Surrogate-model predictions

{"formula": "hexagonal Mg(0001)/cubic Nb₃Sn(110)", "xc": "surrogate r2SCAN+rVV10", "separation work [J/m2]": 2.5}
{"formula": "Pt(111) on Sn-terminated Ti₂SnC(0001)", "xc": "surrogate r2SCAN+rVV10", "remark": "this method has passed no lab check, and failed one on pairs that react", "ideal work of separation (W_sep) [J/m2]": 3.5}